Approximate values from a learned model for real and hypothetical materials

## InTa4S7 (P-3m1)
ML-r2SCAN+rVV10 results
permittivity at 633 nm (ε2): 4.4

## LaCa5Zn4 (P4/mmm)
ML-r2SCAN meta-GGA results
permittivity at 633 nm (ε2): 10.0